Output of a DFT surrogate (not calculations).

compound  functional  remark  hole barrier from the first layer into the second [eV]
β-Al₀.₇₅In₀.₅Ga₀.₇₅O₃/β-Al₁.₂₅In₀.₅Ga₀.₂₅O₃ heterojunction, (2̄01) orientation, at the in-plane lattice constant of β-Ga₂O₃  an ML model of a dielectric-dependent hybrid + spin-orbit coupling  this method failed a lab check  0.20